Learned estimates of DFT results (not first-principles results)

[ML-r²SCAN] TlBe₂(BO₃)I₂ in R32: DFT+SOC formation energy = -1.97 eV/atom
[ML-r²SCAN] La2Ti8Ni6Sn3Au in C2/m: absorptive part of the interband relative permittivity at 1.25 eV = 32.2
[ML-r²SCAN] Mg6FeRh2 in P42/mnm: absorption cross section per particle volume (C_abs/V) for a small sphere immersed in water, 700 to 1350 nm = 5.11 μm²/μm³
[ML-r²SCAN] CrPd2Pt2 in R-3m: E_coh = 4.85 eV/atom